# Learned estimates of DFT results for known or invented materials (not first-principles results)

Formula  Symmetry  System  Method  Remark  Electron affinity [eV]
(102) monoclinic SrAl<sub>2</sub>O<sub>4</sub> surface  -  from the bulk band edges  ML-HSE  -  1.4
(001) O6 P2 Sr1 surface  P2<sub>1</sub>/c, #14  from the bulk band edges  ML-r²SCAN  -  2.2
Ba2CaO3  Fddd  (010) surface, from the bulk band edges  ML-HSE  -  0.2
(001) Bi1 F7 Kr1 surface  P2<sub>1</sub>/c, #14  from the bulk band edges  ML-HSE  -  7.1
(010) As3 Nd2 Sr2 surface  Pc, #7  from the bulk band edges  ML-HSE  4f levels left out  2.5
Ac5Ge3N9  Cmce  (110) surface, from the bulk band edges  ML-r²SCAN  -  0.9
(010) Be1 Cd1 S2 surface  Pmc2<sub>1</sub>, #26  from the bulk band edges  ML-HSE  -  3.3
(21-1) Ga1 In7 Se12 surface  C2/c, #15  from the bulk band edges  ML-r²SCAN  -  5.1